Surrogate-model predictions

IrO2 (100)/Pd3B (001) junction; ML-r²SCAN+rVV10; work of separation: 2.43 J/m²
WN (10-12)/TmAu (100) junction; ML-r²SCAN+rVV10; work of separation: 3.71 J/m²
TaC (100)/Bi3Se4 (0001) junction; ML-r²SCAN+rVV10; work of separation: 1.27 J/m²
P6/mmm SrAg5(10-10) on Fm-3m Pb(110); ML-r²SCAN+rVV10; work of separation: 1.34 J/m²
Sr-ended SrZrO3 (101) covered by V (110); ML-r²SCAN+rVV10 (remark: this method failed a lab check: a work of adhesion's change between two substrates); work of separation: 1.71 J/m²
Fd-3m LiGa(110) on Fm-3m Mg2Si(110); ML-r²SCAN+rVV10 (remark: this method failed a lab check: work of separation); work of separation: 1.6 J/m²
Pb(001) on Li2SiO3(100) (lithium metasilicate structure); ML-r²SCAN+rVV10 (remark: this method failed a lab check: a work of adhesion's change between two substrates); work of separation: 0.27 J/m²
VB2 (10-11)/β-Co (110) junction; ML-r²SCAN+rVV10; work of separation: 3.87 J/m²
Fm-3m VH2(111) on I41/amd Sn(101); ML-r²SCAN+rVV10; work of separation: 1.04 J/m²
Mo (100)/TbPO4 (110) junction; ML-r²SCAN+rVV10 (remark: this method failed a lab check: work of separation); work of separation: 1.55 J/m²
I41/amd YSi2(001) on P63/mmc PtSn(10-10); ML-r²SCAN+rVV10; work of separation: 1.73 J/m²
NiSb (0001)/CaMg2As2 (10-11) junction; ML-r²SCAN+rVV10 (remark: this method failed a lab check: work of separation); work of separation: 1.57 J/m²
GdTaO4 (001)/InGa3N4 (010) [wurtzite (11-20)] junction; ML-r²SCAN+rVV10; work of separation: 2.27 J/m²
4H SiC(0001)A on C2/c ZnSiO3(100); ML-r²SCAN+rVV10; work of separation: 4.22 J/m²
V2AlC (0001)/CaF2 (111) junction; ML-r²SCAN+rVV10 (remark: this method failed a lab check: work of separation); work of separation: 0.62 J/m²
Ti3O (10-11)/Cd (0001) junction; ML-r²SCAN+rVV10; work of separation: 2.62 J/m²